The ML-estimated shear modulus of CrH4SeO6 equals 20.3 GPa.
Update: Co0.6Pt0.4 ML-estimated modulus of rigidity is 80 gigapascals.